Q: What does ML-DD-RSH-CAM give for Nb substituting for Hf (NbHf) in Er2HfS5 in Pnma (remark: further charges may be stable; 4f levels left out)?
A: The trap level E_t − E_v (0/+1) is 1.2 eV.

Q: What does ML-r2SCAN give for the (041) facet of TaRhPd in Cmcm?
A: The E_surf is 2.2 J m-2.

Q: What does ML-r²SCAN with HSE06's shift give for amorphous Si89Sc11 oxynitride with 42% N (remark: a learned potential made the glass; this method failed a lab check)?
A: The estimated optical band gap (Tauc) is 4.7 eV.

Task: estimate the ML model of the study of adsorption in HSE06+D4 (starting from r²SCAN's structures) result for the (001) facet of perovskite Ti3AlC.
Answer: H adsorption energy (HSE06+D4) -1.1 eV

Task: estimate the ML-r²SCAN with HSE06's shift result for GeSbS glass (atomic ratio Ge:Sb:S = 3:71:26) (remark: a learned potential made the glass; this method failed a lab check).
Answer: estimated optical band gap (Tauc) 0.3 eV

Task: estimate the ML-r²SCAN+rVV10 result for HgZn3Te4 in I-42m.
Answer: m_h 0.5 m_0

Q: What does ML-HSE06 + spin-orbit coupling give for an InAs/In0.8125Ga0.1875As0.25P0.75 heterostructure, pseudomorphic on InAs0.75Sb0.25(001) (remark: this method failed a lab check)?
A: The conduction band offset (In0.8125Ga0.1875As0.25P0.75 relative to InAs) is 0.3 eV.

Task: estimate the ML-r²SCAN with HSE06's shift result for Si–Y–O glass (27 at.% Si, 7.6 at.% Y and 65.4 at.% O) (remark: a learned potential made the glass; this method failed a lab check).
Answer: estimated optical band gap (Tauc) 6.6 eV

Task: estimate the ML-r2SCAN result for NiBi2 on AlGaAs2(001).
Answer: interfacial energy 0.6 J m-2

Q: What does ML-r2SCAN give for a-SiO2/a-HfO2 (oxide layer: 50% Be + 50% Ho, 10.9×10¹⁴ cations/cm²) (remark: a learned potential made the glass; this method failed a lab check; the HfO2 is largely crystalline)?
A: The threshold voltage shift is -0.18 V.

Q: What does ML-r²SCAN with HSE06 band edges give for AuAl2 on Si (001) (remark: this method failed a lab check)?
A: The Schottky barrier to the conduction band is 0.7 eV.

Task: estimate the ML-r2SCAN result for AuAl2 on AlGaN2(10-10).
Answer: interfacial energy 1.1 J m-2

Task: estimate the ML-r2SCAN result for the (100) surface of La2Ni4AlGe3 in P-4m2.
Answer: WF 3.8 eV

Q: What does ML-r2SCAN give for the (010) facet of Fe3InO6 in Cmmm?
A: The IP is 6.1 eV.

Task: estimate the ML-r2SCAN result for Pt5Zn2Ge in Pbam.
Answer: ħω_p 2.8 eV

Task: estimate the ML-r²SCAN+rVV10 result for the (101) surface of ThTe2S4 in Pnma.
Answer: IP 5.4 eV